Properties predicted by machine learning for materials that may not exist (not simulated directly).

ML-RPBE run on NaB3C4(021) surface (Cmmm) finished: adsorption energy of H by RPBE = -0.53 eV